Machine-learning estimates, not calculations

Formula  Theory  Remark  Interfacial work of separation [J/m²]
film of fcc Co (111) on Nb2B3 (010)  ML-predicted r2SCAN+rVV10  -  4.4
film of Ru5Si3 (100) on Y6WO12 (11-20)  ML-predicted r2SCAN+rVV10  this method failed a lab check: work of separation  1.8
Fm-3m Ar(111) on F-43m BN(110)  ML-predicted r2SCAN+rVV10  -  0.2
film of Pt2B (0001) on TiGe2 (010)  ML-predicted r2SCAN+rVV10  -  3.3